ML-r2SCAN+rVV10 gives Ti(0001) on ZrSiO4(101) (zircon structure) (remark: this method failed a lab check) an interfacial work of separation of 2.37 J/m2.
ML-r2SCAN+rVV10 predicts that Sn(100) deposited on C40-type NbSi₂(0001) (remark: this method failed a lab check) has an interfacial work of separation of 1.97 J/m2.
ML-r2SCAN+rVV10 gives RuAl(110) on TiSi(210) (FeB structure) (remark: this method failed a lab check) an interfacial work of separation of 3.83 J/m2.
ML-r2SCAN+rVV10 gives Re(0001) deposited on A-type sesquioxide-type La₂O₃(0001) (remark: this method failed a lab check) an interfacial work of separation of 1.34 J/m2.
ML-r2SCAN+rVV10 gives Al3Sc(111) on SiO2(0001) (quartz structure) (remark: this method failed a lab check) an interfacial work of separation of 0.24 J/m2.
ML-r2SCAN+rVV10 predicts that Ni(111) on LaAlO3(10−14) (rhombohedral perovskite structure) (remark: this method failed a lab check) has an interfacial work of separation of 1.47 J/m2.
ML-r2SCAN+rVV10 predicts that Cd(0001) deposited on Mg-terminated cubic perovskite-type KMgF₃(001) (remark: this method failed a lab check) has an interfacial work of separation of 0.37 J/m2.
ML-r2SCAN+rVV10 gives Pt(111) deposited on N-terminated TaN(101̄2) (tungsten carbide type) (remark: this method failed a lab check) an interfacial work of separation of 2.34 J/m2.
ML-r2SCAN+rVV10 gives NiAl(110) deposited on fluorite-type CoSi₂(110) (remark: this method failed a lab check) an interfacial work of separation of 3.31 J/m2.
ML-r2SCAN+rVV10 predicts that Fe(110) deposited on HfO₂(110) (polar orthorhombic hafnia type) (remark: this method failed a lab check) has an interfacial work of separation of 2.01 J/m2.
ML-r2SCAN+rVV10 predicts that CoAl(110) deposited on SrO-terminated cubic perovskite-type SrTiO₃(001) (remark: this method failed a lab check) has an interfacial work of separation of 0.87 J/m2.
ML-r2SCAN+rVV10 predicts that Pb(111) deposited on delafossite-type PtCoO₂(112̄0) (remark: this method failed a lab check) has an interfacial work of separation of 1.53 J/m2.